At the ML-r²SCANh level, Sb2O(SO4)(TeO3) (P-1) shows an optical dielectric constant of 3.76.
At the ML-DFT-HSE06 level, Sr3O2I2 (P2_1/c, No. 14) shows an optical dielectric constant of 3.52.
At the ML-DFT-r2SCAN level, HgCd5Te6 (P31m, No. 157) shows an electronic contribution to the dielectric constant from r2SCAN of 8.2.
According to ML-DFT-r2SCAN, NaCs3O2 (Ibam, No. 72) has an electronic contribution to the dielectric constant from r2SCAN of 3.69.
At the ML-DFT-HSE06 level, AsMg2FeS6 (C2/c, No. 15) shows an optical dielectric constant of 6.75.
According to ML-DFT-r2SCAN, Al4C2SeS (I-4, No. 82) has an optical dielectric constant of 6.41.
According to ML-r²SCANh, Ba3Ga2AsP3 (P2_1, No. 4) has an optical dielectric constant of 8.3.
According to ML-DFT-HSE06, Cs9K9Po6Sb2O20 (C222, No. 21) has an optical dielectric constant of 3.21.
At the ML-DFT-HSE06 level, NaBeSbO4 (R-3, No. 148) shows an optical dielectric constant of 2.71.
At the ML-DFT-r2SCAN level, Tl3NSeO3 (R3c, No. 161) shows an electronic contribution to the dielectric constant from r2SCAN of 5.24.
At the ML-DFT-HSE06 level, SrCo2TeO6 (C2/c, No. 15) shows an optical dielectric constant of 3.73.
At the ML-DFT-HSE06 level, SrFeCr2O8 (C2/m) shows an optical dielectric constant of 4.58.
According to ML-DFT-r2SCAN, NdTbInAlO6 (P-1) has an optical dielectric constant of 4.15.
According to ML-DFT-HSE06, CeHfO4 (C2/c, No. 15) has an optical dielectric constant of 5.14.
According to ML-r²SCAN+U and HSE06, CaBiCoO5 (P2_1/c, No. 14) has an optical dielectric constant of 4.30.
At the ML-DFT-r2SCAN level, Ca6PbO8 (Fm-3m, No. 225) shows an optical dielectric constant of 3.58.